Estimates, from a fitted model

Each compound, then its ML-estimated heat conductivity [W/mK]
YbCu4O2 | 3.99
Eu$_{2}$MoO$_{6}$ | 4.20
CuLa | 20.1
K$_{4}$IrBr$_{6}$Cl$_{2}$ | 0.57
P-3m1 Cs1.2Rb1.8Bi2I6F3 | 0.261
Sr$_{9}$Si$_{4}$O$_{5}$ | 1.70
Ca$_{3}$YSb$_{2}$ | 1.80
NdCd$_{3}$P$_{3}$ | 2.74
ErIO | 3.07
Nb$_{2}$NiSe$_{6}$ | 3.92
SrAlH$_{2}$Br$_{3}$O$_{2}$ | 1.14
Sn7As6Ir5Os3 | 4.87
P-31c Ba3Ge2Te6 | 0.69
TiOsSb | 11.8
BeSnAs$_{2}$ | 11.1
Sr4ErB3O10 | 1.56
Tb7Mg3TlS14 | 1.55
EuFeS$_{3}$ | 1.85
Yb$_{0.8}$Ca$_{0.2}$Mg$_{2}$Bi$_{2}$ | 2.05
CoNiF6 | 3.59
Ga$_{0.37}$In$_{0.63}$As | 8.0
orthorhombic Na$_{5}$ReN$_{4}$ (Pmmn) | 3.49
orthorhombic ErBiO$_{3}$ (Pna2$_{1}$) | 1.52
R-3 NaTl2Br3 | 0.359
Tm$_{2}$ZnTe$_{4}$ | 1.18
LaTi$_{2}$AgO$_{6}$ | 1.51
In$_{3}$As$_{1.63}$P$_{1.37}$ | 16.9
Sm(NiS)$_{3}$ | 7.0
Gd$_{3}$Ni$_{3}$Sb$_{4}$ | 2.47
ordered Cs$_{1.5}$K$_{1.5}$Sb | 0.58
ScHo2Bi | 8.7
Y4Au2O9 | 3.42